| Formula | Functional | Remark | Young's modulus [GPa] |
|---|---|---|---|
| melt-quenched amorphous Si0.51Mg0.49O0.989N0.347 | ML-r2SCAN+rVV10 | a learned potential made the glass | 128 |
| amorphous Ge78Al12Si10 oxide | ML-r2SCAN+rVV10 | a learned potential made the glass | 49.4 |
| melt-quenched amorphous 43.5B2O3–38.7BaO–17.7Na2O (mol%) | ML-r2SCAN+rVV10 | a learned potential made the glass | 41.2 |
| melt-quenched amorphous C62Te17Se21 | ML-r2SCAN+rVV10 | a learned potential made the glass | 52.7 |
| melt-quenched amorphous 76.7Al2O3–17.5Sc2O3–5.8CaO (mol%) | ML-r2SCAN+rVV10 | a learned potential made the glass | 145 |
| melt-quenched amorphous 85.7ZrO2–5.8Ta2O5–8.5SrO (mol%) | ML-r2SCAN+rVV10 | a learned potential made the glass | 125 |
| melt-quenched amorphous La0.93B0.07O1.018N0.321 | ML-r2SCAN+rVV10 | a learned potential made the glass | 70 |
| amorphous Hf80Si12Ta8 oxide | ML-r2SCAN+rVV10 | a learned potential made the glass | 134 |
| melt-quenched amorphous 52.2ZnO–39.1SnO2–8.7La2O3 (mol%) | ML-r2SCAN+rVV10 | a learned potential made the glass | 104 |
| melt-quenched amorphous Si0.85Al0.15O0.275N1.1 | ML-r2SCAN+rVV10 | a learned potential made the glass | 225 |
| amorphous Co84B16 oxide | ML-r2SCAN+rVV10 | a learned potential made the glass | 98 |
| melt-quenched amorphous Ge31Sn20S49 | ML-r2SCAN+rVV10 | a learned potential made the glass | 32.1 |
| amorphous In46Ga33Ge21 oxide | ML-r2SCAN+rVV10 | a learned potential made the glass | 102 |
| melt-quenched amorphous 66.7SiO2–16.1B2O3–14.3MgO–3Al2O3 (mol%) | ML-r2SCAN+rVV10 | a learned potential made the glass | 58 |
| melt-quenched amorphous 60.3GeO2–33.9TiO2–5.8Nb2O5 (mol%) | ML-r2SCAN+rVV10 | a learned potential made the glass | 61 |
| amorphous Al57Co34Si9 oxide | ML-r2SCAN+rVV10 | a learned potential made the glass | 132 |
| amorphous Zr64Al36 at 2.225 g/cm³ | ML-r2SCAN+rVV10 | a learned potential made the glass | 101 |
| melt-quenched amorphous N61Al39 (ρ = 3.029 g/cm³) | ML-r2SCAN+rVV10 | a learned potential made the glass | 365 |
| melt-quenched amorphous Ge32Te42Se26 | ML-r2SCAN+rVV10 | a learned potential made the glass | 19.7 |
| melt-quenched amorphous 56.1ZnO–27.3Li2O–16.5P2O5 (mol%) | ML-r2SCAN+rVV10 | a learned potential made the glass | 72 |
| melt-quenched amorphous 52.3TeO2–34.1TiO2–9.1Y2O3–4.5Bi2O3 (mol%) | ML-r2SCAN+rVV10 | a learned potential made the glass | 63 |
| melt-quenched amorphous 73.4BaO–13Al2O3–13.6ZrO2 (mol%) | ML-r2SCAN+rVV10 | a learned potential made the glass | 52.2 |
| a-Ga35Si13Ti52 | ML-r2SCAN+rVV10 | a learned potential made the glass | 131 |
| melt-quenched amorphous 23.5Nb2O5–43.2ZrO2–33.3WO3 (mol%) | ML-r2SCAN+rVV10 | a learned potential made the glass | 65 |
| melt-quenched amorphous 51HfO2–32TiO2–17ZrO2 (mol%) | ML-r2SCAN+rVV10 | a learned potential made the glass | 139 |
| melt-quenched amorphous 35.2Al2O3–39.4TiO2–19.7GeO2–5.6Nb2O5 (mol%) | ML-r2SCAN+rVV10 | a learned potential made the glass | 126 |
| amorphous N43Si30Hf27 oxynitride with 39% N | ML-r2SCAN+rVV10 | a learned potential made the glass | 136 |
| melt-quenched amorphous 66.3HfO2–14.3Nb2O5–11.4SiO2–8SrO (mol%) | ML-r2SCAN+rVV10 | a learned potential made the glass | 109 |
| amorphous Hf86Co14 oxide | ML-r2SCAN+rVV10 | a learned potential made the glass | 146 |
| melt-quenched amorphous 36.9B2O3–21.3Al2O3–36.1SiO2–5.7La2O3 (mol%) | ML-r2SCAN+rVV10 | a learned potential made the glass | 58 |
| melt-quenched amorphous 31.5La2O3–42HfO2–18.2SiO2–8.4B2O3 (mol%) | ML-r2SCAN+rVV10 | a learned potential made the glass | 90 |
| a-Fe57Sc19B24 | ML-r2SCAN | a learned potential made the glass; the modulus is about 15% above a fully relaxed glass's | 134 |